Surrogate-model predictions

Ta5Si3(101)/Th(110) interface by estimated r2SCAN+rVV10 -> work of separation 3.44 J/m²
V3B4(110)/VB(010) interface by estimated r2SCAN+rVV10 -> work of separation 5.57 J/m²
TaTe4(100)/IrGe(001) interface by estimated r2SCAN+rVV10 -> work of separation 0.85 J/m²
Cs2PtCl6(111)/YSF(0001) interface by estimated r2SCAN+rVV10 -> work of separation 0.36 J/m²
A15 W(110)/Cu3Au(110) interface by estimated r2SCAN+rVV10 -> work of separation 4.39 J/m²
Sb2Te3(0001)/MgB4(100) interface by estimated r2SCAN+rVV10 -> work of separation 0.47 J/m²
PtCoO2(01-12)/AgAlO2(10-10) interface by estimated r2SCAN+rVV10 (remark: this method failed a lab check: work of separation) -> work of separation 1.67 J/m²
Li(100)/LuIr2(110) interface by estimated r2SCAN+rVV10 -> work of separation 2.85 J/m²
Sb2Te(0001)/BaF2(111) interface by estimated r2SCAN+rVV10 (remark: this method failed a lab check: work of separation) -> work of separation 0.29 J/m²
Re(0001)/Na2S(110) interface by estimated r2SCAN+rVV10 (remark: this method failed a lab check: work of separation) -> work of separation 1.1 J/m²
Fd-3m LaMg2(100) on Fm-3m Cs2GeF6(110) by estimated r2SCAN+rVV10 (remark: this method failed a lab check: work of separation) -> work of separation 0.59 J/m²
Cmcm HfSi2(010) on I4/mmm TiGa3(001) by estimated r2SCAN+rVV10 -> work of separation 4.06 J/m²
BaSrTi2O6(110) [perovskite (100)]/MgH2(101) interface by estimated r2SCAN+rVV10 -> work of separation 1.17 J/m²
Pd(110)/Ca3Ti2O7(100) interface by estimated r2SCAN+rVV10 (remark: this method failed a lab check: work of separation) -> work of separation 1.31 J/m²
Sn(100) deposited on BN(0001) (layered boron nitride structure) by estimated r2SCAN+rVV10 (remark: this method failed its lab check) -> work of separation 0.31 J/m²
ScAl3(100)/Hg3S2Cl2(100) interface by estimated r2SCAN+rVV10 (remark: this method failed a lab check: work of separation) -> work of separation 2.05 J/m²
Ni3S2(10-11)/TiIr3(100) interface by estimated r2SCAN+rVV10 -> work of separation 3.57 J/m²
La4Ti3O12(0001)/ZnPdF6(01-12) interface by estimated r2SCAN+rVV10 -> work of separation 0.94 J/m²
Fm-3m LaN(100) on Pm-3m RbMnF3(100) by estimated r2SCAN+rVV10 -> work of separation 1.47 J/m²
Cmc21 Bi2GeO5(100) on Cmc21 Rb2S3(010) by estimated r2SCAN+rVV10 -> work of separation 0.77 J/m²
ErMg(100)/NdMg2(111) interface by estimated r2SCAN+rVV10 -> work of separation 1.97 J/m²
Cs(100)/Nb(100) interface by estimated r2SCAN+rVV10 -> work of separation 0.7 J/m²
Ca4As2O(001)/InP(110) interface by estimated r2SCAN+rVV10 -> work of separation 0.63 J/m²
V3B2(110)/tetragonal PbTiO3(210) interface by estimated r2SCAN+rVV10 (remark: this method failed a lab check: work of separation) -> work of separation 3.32 J/m²